Surrogate-model predictions

ML-r2SCAN meta-GGA predicts that the Sr–vacancy pair moving on the Cd sublattice in cubic CdTe (F-43m) (zinc-blende, doubly negative) has a migration barrier of 1.46 eV.
surrogate r2SCAN meta-GGA predicts that the Pt–vacancy pair moving on the Si sublattice in cubic Si (Fd-3m) (diamond-cubic, singly negative) has a migration barrier of 1.32 eV.
ML-estimated HSE06 hybrid DFT predicts that W hopping between interstitial positions in cubic ZnSe (F-43m) (zinc-blende, triply positive) has a migration barrier of 1.37 eV.
ML-estimated r2SCAN meta-GGA gives Cd hopping between interstitial positions in cubic SiC (F-43m) (3C, doubly positive) a migration barrier of 2.19 eV.
ML-estimated r2SCAN meta-GGA predicts that S hopping between interstitial positions in hexagonal BeO (P63mc) (wurtzite, doubly negative) has a migration barrier of 2.35 eV.
ML-r2SCAN meta-GGA gives the Cl–vacancy pair moving on the Au sublattice in cubic Au (Fm-3m) (fcc) a migration barrier of 0.44 eV.
estimated r2SCAN meta-GGA predicts that Be migration by the vacancy mechanism in ZrO2 (P21/c) (monoclinic, on Zr's site, paired with a vacancy of Zr, charge -6) has a migration barrier of 1.81 eV.
ML-estimated r2SCAN meta-GGA predicts that La migration by the vacancy mechanism in GaSb (F-43m) (zinc-blende, on Ga's site, paired with a vacancy of Ga, charge +3) has a migration barrier of 2.08 eV.
estimated r2SCAN meta-GGA gives the As–vacancy pair moving on the Ti sublattice in cubic TiC (Fm-3m) (rock-salt) a migration barrier of 4.77 eV.
ML-predicted r2SCAN meta-GGA predicts that S migration by the interstitial mechanism in HfZrO4 (Pc) (ordered ferroelectric, charge 0) has a migration barrier of 0.87 eV.
ML-r2SCAN meta-GGA gives Zr hopping between interstitial positions in trigonal La2O3 (P-3m1) (hexagonal, net charge +4) a migration barrier of 1.79 eV.
ML-predicted HSE06 hybrid DFT predicts that the I–vacancy pair moving on the O sublattice in rhombohedral Al2O3 (R-3c) (corundum, triply positive) has a migration barrier of 2.86 eV.
ML-r2SCAN meta-GGA gives Mo hopping between interstitial positions in rhombohedral LaAlO3 (R-3c) (rhombohedral, singly positive) a migration barrier of 1.64 eV.
ML-predicted r2SCAN meta-GGA predicts that Ca hopping between interstitial positions in orthorhombic YF3 (Pnma) (orthorhombic, doubly positive) has a migration barrier of 1.58 eV.
surrogate r2SCAN meta-GGA predicts that Li migration by the vacancy mechanism in Y2O3 (Ia-3) (bixbyite, on Y's site, paired with a vacancy of Y, charge -5) has a migration barrier of 1.86 eV.
ML-r2SCAN meta-GGA gives the Nb–vacancy pair moving on the Mg sublattice in cubic MgO (Fm-3m) (rock-salt, net charge 0) a migration barrier of 3.22 eV.
ML-estimated HSE06 hybrid DFT gives W hopping between interstitial positions in tetragonal GeO2 (P42/mnm) (rutile, net charge 0) a migration barrier of 1.92 eV.
surrogate r2SCAN meta-GGA predicts that Sc migration by the interstitial mechanism in Y3Al5O12 (Ia-3d) (garnet, charge +3) has a migration barrier of 1.08 eV.